compound & symmetry & system & method & remark & result \\
\hline
Sr$_2$SnSe$_3$ (strontium tin selenide) & No. 164 & (0001) face & ML-r2SCAN meta-GGA & - & ionization potential (IP) 5.21 eV \\
Ti-Zn-Al compound Ti$_5$ZnAl$_4$ & No. 123 & (111) face & ML-r2SCAN meta-GGA & - & specific surface energy 1.88 J/m² \\
Cu$_2$HgSiTe$_2$Se$_2$ & No. 42 & (001) face, from the bulk band edges & ML-HSE06 hybrid DFT & - & ionization potential (IP) 4.98 eV \\
Co$_2$CrNb$_2$O$_8$ (cobalt chromium niobium oxide) & No. 15 & - & ML-r2SCAN meta-GGA & - & modulus of rigidity 65 GPa \\
HfW$_2$ (111) on a Na$_2$Te (111) substrate & - & - & ML-r2SCAN+rVV10 with HSE06 band edges & this method failed a lab check & n-type Schottky barrier 0.38 eV \\
WC (10$\bar{1}$0) on a PbS (100) substrate & - & - & ML-r2SCAN+rVV10 with HSE06 band edges & this method failed a lab check & n-type Schottky barrier 0.36 eV \\
Li2CuTiO4 & C2/m & neutral O vacancy, O-rich & ML-r2SCAN meta-GGA & - & E$_f$ 3.47 eV \\
KAg2VO4 & I4/mcm & - & ML-HSE06 hybrid DFT & - & high-frequency dielectric constant ε$_∞$ 3.90 \\
La$_2$W$_2$N$_5$ (lanthanum tungsten nitride) & No. 8 & - & ML-r2SCAN meta-GGA & - & plasma frequency 1.76 eV \\
largely disordered Sc$_3$Ir deposited on a-ZrO$_2$ & - & - & ML-r2SCAN meta-GGA & a learned potential made the glass; this method failed a lab check & eWF 3.52 eV \\
LaGa$_3$O$_6$ (lanthanum gallium oxide) & No. 61 & interstitial lanthanum ($\mathrm{La_{i}}$) & ML-HSE06 hybrid DFT & further charges may be stable & (0/+1) thermodynamic transition level above the valence band edge 4.73 eV \\
Ge in Cu at 800 K & - & - & ML-r2SCAN meta-GGA & - & GB segregation free energy -0.38 eV \\
BeInCo5N & Pmma & (001) surface & ML-r2SCAN meta-GGA & - & H adsorption energy (r2SCAN) -0.38 eV \\
IrV$_2$O$_6$ (iridium vanadium oxide) & No. 12 & (10$\bar{2}$) face & ML-r2SCAN meta-GGA & - & electron work function 5.64 eV \\
a-Te$_{88}$Sb$_{12}$ & - & - & ML-r2SCAN+rVV10 & a learned potential made the glass & Young's modulus 20.0 GPa \\
CdTh(PO$_4$)$_2$ & No. 2 & (110) face & ML-RPBE & - & H adsorption energy (RPBE) 1.18 eV \\